Neural-network predictions for known or invented materials:

At the ML-r2SCAN+rVV10 level, orthorhombic KGaGeSe₄ [No. 58] (remark: without LO-TO splitting) shows an ω_max(Γ) of 324 1/cm.

At the ML-DFT-r2SCAN level, rhombohedral ScAl(BO₃)₂ [No. 148] (remark: without LO-TO splitting) shows an ω_max(Γ) of 1251 1/cm.

At the ML-r2SCAN+rVV10 level, orthorhombic KBi₃Te₁₀ [No. 19] (remark: without LO-TO splitting) shows an ω_max(Γ) of 170 1/cm.

According to ML-B3LYP, orthorhombic sodium antimonate (NaSbO₃) [No. 38] (remark: without LO-TO splitting) has an ω_max(Γ) of 817 1/cm.

According to ML-DFT-r2SCAN, monoclinic ZnLaSnN₃ [No. 9] (remark: without LO-TO splitting) has an ω_max(Γ) of 680 1/cm.

According to ML-r2SCAN+U, CrMo2F9 [Cmcm] (remark: without LO-TO splitting) has an ω_max(Γ) of 655 1/cm.

At the ML-r2SCAN+U level, triclinic SrMgIrS₅ [No. 2] (remark: without LO-TO splitting) shows an ω_max(Γ) of 460 1/cm.

At the ML-r2SCAN+rVV10 level, PtO2(NO2)(NO3) [P21/c] (remark: without LO-TO splitting) shows an ω_max(Γ) of 1652 1/cm.

At the ML-r2SCAN+U level, orthorhombic Nd₂Mg₃NbNi₂Se₈O₅ [No. 59] (remark: without LO-TO splitting) shows an ω_max(Γ) of 709 1/cm.

According to ML-DFT-r2SCAN, monoclinic AgVYS₄ [No. 10] (remark: without LO-TO splitting) has an ω_max(Γ) of 365 1/cm.

At the ML-DFT-r2SCAN level, monoclinic YAlTiO₅ [No. 15] (remark: without LO-TO splitting) shows an ω_max(Γ) of 857 1/cm.

At the ML-r2SCAN+rVV10 level, Sc4GeS4 [C2/m] (remark: without LO-TO splitting) shows an ω_max(Γ) of 342 1/cm.

At the ML-DFT-r2SCAN level, triclinic AuTe₂O₇ [No. 2] (remark: without LO-TO splitting) shows an ω_max(Γ) of 779 1/cm.

According to ML-DFT-r2SCAN, triclinic Y₄V₃B₃O₁₈ [No. 2] (remark: without LO-TO splitting) has an ω_max(Γ) of 1148 1/cm.

At the ML-DFT-r2SCAN level, triclinic Cu₂InAlSe₂S₂ [No. 1] (remark: without LO-TO splitting) shows an ω_max(Γ) of 409 1/cm.

At the ML-DFT-r2SCAN level, triclinic AgZn₃InTe₅ [No. 1] (remark: without LO-TO splitting) shows an ω_max(Γ) of 189 1/cm.

According to ML-DFT-r2SCAN, cubic In₂ZnO₄ [No. 227] (remark: without LO-TO splitting) has an ω_max(Γ) of 605 1/cm.

According to ML-DFT-r2SCAN, orthorhombic Pb₂CuUS₅ [No. 36] (remark: without LO-TO splitting) has an ω_max(Γ) of 344 1/cm.

According to ML-DFT-r2SCAN, tetragonal Na₂MgCdSb₂ [No. 129] (remark: without LO-TO splitting) has an ω_max(Γ) of 256 1/cm.

At the ML-DFT-r2SCAN level, C8H12Br2O [P-1] (remark: without LO-TO splitting) shows an ω_max(Γ) of 3183 1/cm.

According to ML-DFT-r2SCAN, Sm3Ta2NO8 [P21/c] (remark: without LO-TO splitting) has an ω_max(Γ) of 871 1/cm.

At the ML-r2SCAN+rVV10 level, rhombohedral LiTl₂CdGe₂Se₂F₄ [No. 148] (remark: without LO-TO splitting) shows an ω_max(Γ) of 467 1/cm.

At the ML-r2SCAN+rVV10 level, triclinic Ba₃Mg₃Ta₂Cu₆S₁₅ [No. 1] (remark: without LO-TO splitting) shows an ω_max(Γ) of 455 1/cm.

According to ML-r2SCANh, CsNaMgO2 [C2/c] (remark: without LO-TO splitting) has an ω_max(Γ) of 574 1/cm.